Estimates from a network trained on simulations for possibly hypothetical materials (not calculations):

| Crystal | Method | Remark | Predicted Tauc bandgap Eg [eV] |
|---|---|---|---|
| a-TiO2–HfO2–Sc2O3 (60.9 mol% TiO2, 30.4 mol% HfO2, 8.7 mol% Sc2O3) | ML-r2SCAN with HSE06's shift | a learned potential made the glass; this method failed a lab check | 4.20 |
| a-Hf0.61Zr0.39O1.45N0.36 | ML-r2SCAN with HSE06's shift | a learned potential made the glass; this method failed a lab check | 3.75 |
| a-SiO2-GeO2-ZrO2 (molar ratio 60:28:12) | ML-r2SCAN with HSE06's shift | a learned potential made the glass; this method failed a lab check | 5.99 |
| a-Ta2O5–La2O3–Bi2O3–HfO2 (56.1 mol% Ta2O5, 20.6 mol% La2O3, 10.3 mol% Bi2O3, 13.1 mol% HfO2) | ML-r2SCAN with HSE06's shift | a learned potential made the glass; this method failed a lab check | 4.57 |
| amorphous Co91Sc9 oxide | ML-r2SCAN with HSE06's shift | a learned potential made the glass; this method failed a lab check | 3.71 |
| a-Si$_{0.55}$B$_{0.28}$Sr$_{0.17}$O$_{1.167}$N$_{0.349}$ | ML-r2SCAN with HSE06's shift | a learned potential made the glass; this method failed a lab check | 5.56 |
| a-In70S30 | ML-r2SCAN with HSE06's shift | a learned potential made the glass; this method failed a lab check | 0.57 |
| a-Ta2O5–Ga2O3–Nb2O5 (60 mol% Ta2O5, 21 mol% Ga2O3, 19 mol% Nb2O5) | ML-r2SCAN with HSE06's shift | a learned potential made the glass; this method failed a lab check | 4.50 |